{"formula": "Al10Ca3Mg6P14Te3", "sg": "C2/c", "xc": "ML-HSE06 with spin-orbit coupling", "predicted band-gap energy [eV]": 1.83}
{"formula": "I6Na3Tl", "sg": "C2", "xc": "ML-r²SCAN+rVV10", "electron effective mass m* [m₀]": 0.71}
{"formula": "(110)-oriented Bi12HfO20 surface", "sg": "I23", "case": "from the bulk band edges", "xc": "ML-HSE06 hybrid DFT", "VBM depth below vacuum [eV]": 6.02}
{"formula": "(10-11)-oriented Co2Ge surface", "sg": "P-3m1", "xc": "ML-RPBE", "E_ads(O) from RPBE [eV]": 0.39}
{"formula": "Co alloyed with Mg (T = 800 K)", "xc": "ML-r2SCAN meta-GGA", "Gibbs energy of GB segregation [eV]": -0.51}
{"formula": "amorphous silicon-tellurium-selenium (21 at.% Si, 25 at.% Te and 54 at.% Se)", "xc": "an ML model of a learned potential", "density (d) [g/cm³]": 3.91}
{"formula": "Zr0.7Y0.3O1.85/Si stack", "xc": "ML-r²SCAN with hybrid band edges", "remark": "a learned potential made the glass; this method failed a lab check", "ΔE_c (barrier for electrons) [eV]": 1.33}
{"formula": "Ag2AlCoO4", "sg": "P-3m1", "xc": "ML-r2SCAN meta-GGA", "average LTC at 300 K excluding isotope scattering, from r2SCAN Boltzmann transport calculations [W/mK]": 53}